Within ML-r2SCAN with HSE06 band edges, a vacant Mn site in orthorhombic C13H9MnNO5 in Imma (at the chemical potential limit most favorable to the defect) (remark: further charges may be stable) is found to have a formation energy with the Fermi level at midgap of 1.55 eV.
Within ML-r2SCAN meta-GGA, a-Si0.52Hf0.48O1.714N0.19 (remark: a learned potential made the glass) is found to have a static relative permittivity of 9.9.
Within ML-r2SCAN+rVV10 with HSE06 band edges, the tetragonal PbTiO3(100)/La2SiO5(100) interface is found to have a valence-band edge of PbTiO3 above that of La2SiO5 of 1.18 eV.
Within ML-r2SCAN meta-GGA, melt-quenched amorphous titanium tantalum silicon niobium oxide (Ti0.65Ta0.22Si0.08Nb0.05O2.135) (remark: a learned potential made the glass) is found to have a static relative permittivity of 23.2.